Machine-learning estimates for real and hypothetical materials (not first-principles results).

| Formula | Space group | Theory | Remark | Highest-frequency Γ mode without LO–TO splitting [cm-1] |
|---|---|---|---|---|
| Fe3PtC | Pm-3m | ML-r2SCAN | without LO-TO splitting | 691 |
| monoclinic HgSn₃S₄ | Pm, #6 | ML-r2SCAN+rVV10 | without LO-TO splitting | 299 |
| tetragonal BaRa₂Fe₂O₆ | I4/mmm, #139 | ML-r2SCAN+U | without LO-TO splitting | 559 |
| rhombohedral MgScAlHfO₆ | R3, #146 | ML-r2SCAN | without LO-TO splitting | 725 |
| monoclinic La₂O₂(SeO₄) | C2/c, #15 | ML-r2SCAN | without LO-TO splitting | 878 |
| triclinic Sr₂Sc₂MnCuF₁₂ | P1, #1 | ML-r2SCAN+U | without LO-TO splitting | 520 |
| Lu6NpTlO16 | I-4 | ML-r2SCAN | without LO-TO splitting | 723 |
| triclinic CaYSiAsO₇ | P1̄, #2 | ML-r2SCAN0 | without LO-TO splitting | 994 |
| monoclinic Ca₃Ni₂Ge₃S₁₆ | C2, #5 | ML-r2SCAN+U | without LO-TO splitting | 469 |
| In2SiGeTe6 | P1 | ML-r2SCAN+rVV10 | without LO-TO splitting | 394 |
| tetragonal GaAg₂Ge₄ | I4̄2d, #122 | ML-r2SCAN+rVV10 | without LO-TO splitting | 246 |
| orthorhombic YTiO₃ | Cmme, #67 | ML-r2SCAN+U | without LO-TO splitting | 697 |
| rhombohedral BiV₂S₄ | R3̄m, #166 | ML-r2SCAN | without LO-TO splitting | 377 |
| BaMoNF5 | Pmn21 | ML-HSE06 | without LO-TO splitting | 1194 |
| tetragonal CaZnIn₄Ge₂N₈ | P4̄, #81 | ML-r2SCANh | without LO-TO splitting | 736 |
| K2ZrO3 | Pnma | ML-r2SCAN | without LO-TO splitting | 741 |
| triclinic Ba₃(BO₃)₂ | P1̄, #2 | ML-r2SCAN | without LO-TO splitting | 1272 |
| tetragonal LiSr₄Ir₄N₈F | P4nc, #104 | ML-r2SCAN | without LO-TO splitting | 969 |
| orthorhombic TiTaF₇ | Pnnm, #58 | ML-r2SCAN+U | without LO-TO splitting | 688 |
| BaNi2Hf2O7 | I4/mmm | ML-r2SCAN | without LO-TO splitting | 735 |
| Mg(HSeO3)2 | P21/c | ML-r2SCAN | without LO-TO splitting | 3134 |
| tetragonal NaAg₂AsO₄ | I4̄2m, #121 | ML-r2SCAN | without LO-TO splitting | 767 |
| Rb2ZnTe2 | Ibam | ML-r2SCAN+rVV10 | without LO-TO splitting | 182 |
| tetragonal CuCdO₂ | I4₁/a, #88 | ML-r2SCAN+U | without LO-TO splitting | 561 |